These calculated values have been blurred a little, so none is exact

Task: estimate the approximate HSE06 result for Ca on the Al site paired with an O vacancy in alpha-Al2O3 (space group R-3c).
Answer: 0/-1 ionization level above the VBM 5.04 eV

Q: What does approximate HSE06 give for N on O's site next to Nb on Hf's site in monoclinic HfO2?
A: The position of the +3/0 level above the VBM is 1.25 eV.

Q: What does approximate r2SCAN give for interstitial Co atoms in the 0 charge state in 4H-SiC (unpaired electrons: 1)?
A: The rate-limiting migration barrier (within the (0 0 1) plane) is 2.02 eV.

Task: estimate the approximate HSE06 result for the Al_Zr substitutional defect in the first coordination shell of Ta substituting for Hf in Hf0.5Zr0.5O2 in hafnia's polar orthorhombic form, with Hf and Zr in alternate (001) planes (remark: some electrons of Al_Zr–Ta_Hf(-3) may be the host's own; some electrons of Al_Zr–Ta_Hf(-4) may be the host's own).
Answer: transition level above valence band (-3/-4) 5.27 eV